Estimates from a network trained on simulations for materials that may not exist

We ran ML-PBEsol on EuAg5 (space group P6/mmm) and found that its ρ(300 K) is 8 micro-ohm cm.
We ran ML-r²SCAN+U on Cr3F22K3MnZn4 (space group No. 2) and found that its estimated energy gap is 1.4 eV.
We ran ML-r²SCAN+rVV10 on Rh (111) deposited on Ta-terminated Ta2B (001) (remark: this method failed a lab check) and found that its separation work is 6.1 J m-2.
We ran ML-r²SCAN with HSE06's shift on amorphous silicon boron magnesium oxide (Si0.58B0.25Mg0.17O1.705) (remark: a learned potential made the glass; this method failed a lab check) and found that its estimated Tauc band gap is 7.0 eV.
When a pair of Sc_Ti and Ti_Sc antisite defects in O11Sc2Ti4 (space group No. 12) (charge: 0) is calculated with ML-r2SCAN, the formation energy of a close antisite pair is 0.8 eV.
We ran ML-r²SCAN+rVV10 on amorphous silicon boron phosphorus oxide (Si0.71B0.21P0.08O1.935) (remark: a learned potential made the glass) and found that its ΔE_form is -2.8 eV atom⁻¹.
We ran ML-r²SCAN+rVV10 with HSE06 band edges on the tetragonal Tb2O2Te (101)/cubic Si (100) interface, fit 4 (remark: 4f levels left out) and found that its ΔE_v (Tb2O2Te relative to Si) is -0.5 eV.
When amorphous Al82Si18 oxynitride with 45% N is calculated with ML-r²SCAN+rVV10 (remark: a learned potential made the glass), the ΔE_form is -2.3 eV atom⁻¹.
When Sc5Sn3 deposited on ZnSe (001) is calculated with ML-r²SCAN with HSE06 band edges (remark: this method failed a lab check), the electron barrier height is 0.6 eV.
When Mo5Ta3 (space group No. 44) is calculated with ML-r2SCAN, the plasma frequency ω_p is 6.6 eV.
We ran ML-r²SCAN+rVV10 with HSE06 band edges on a native S interstitial in AsPS5 (space group No. 85) (in the growth that favours it most) (remark: further charges may be stable) and found that its formation energy with the Fermi level at midgap is 0.6 eV.
When the HfO5Y2(023) surface (space group No. 63) is calculated with ML-r2SCAN, the surface formation energy is 1.1 J m-2.
When amorphous Al-Si-Hf-Nb-O (cation ratio Al:Si:Hf:Nb = 84:7:6:3) is calculated with ML-r²SCAN with HSE06's shift (remark: a learned potential made the glass; this method failed a lab check), the estimated Tauc band gap is 4.9 eV.
We ran ML-r2SCAN on the (001) surface of ErMn3B (space group Cm) and found that its workfunction is 3.1 eV.
When Ni (001) deposited on LaOBr (001) is calculated with ML-r²SCAN+rVV10 with HSE06 band edges, the electron barrier height is 1.4 eV.
We ran ML-r²SCAN with HSE06 band edges on F at the O position in B6O18RhSr6Y (space group No. 148) (in the growth that favours it most) (remark: further charges may be stable) and found that its formation energy with the Fermi level at midgap is 1.3 eV.